Rough figures, taken from calculations and perturbed at random

4H-SiC, Cl–Ga defect pair (Cl_C–Ga_Si) | approximate HSE06 | binding energy (positive if they attract) (Cl_C(+3) + Ga_Si(-1) → Cl_C–Ga_Si(+2)) 1.76 eV
ordered Hf0.5Zr0.5O2 [Pc], W–vacancy defect pair (W_Hf–Vac_O), ordered arrangement of the alloy atoms | approximate HSE06 | transition level above valence band (+2/+1) 3.68 eV
Si, In–N defect pair (In_Si–N_Si) | approximate HSE06 | binding energy (positive if they attract) (between neutral defects) 2.5 eV
ZrO2 [P21/c], vanadium migration by the interstitial mechanism, monoclinic, charge +5 | approximate r2SCAN | migration barrier (along [1 0 1]) 1.98 eV
β-Ga2O3 [C2/m], Al on Ga's site next to S on O's site | approximate HSE06 (remark: Al_Ga–S_O(+6) can rearrange into a lower defect; Al_Ga–S_O(+6) may not be converged; the host may rearrange around Al_Ga–S_O(+6); S_O(+4) may not be converged; the host may rearrange around S_O(+4)) | binding energy (positive if they attract) (Al_Ga(0) + S_O(+4) + 2 h⁺ → Al_Ga–S_O(+6)) 0.57 eV
monoclinic HfO2 [P2_1/c], Ti–Li defect pair (Ti_Hf–Li_i) | approximate HSE06 | transition level above valence band (+1/0) 3.4 eV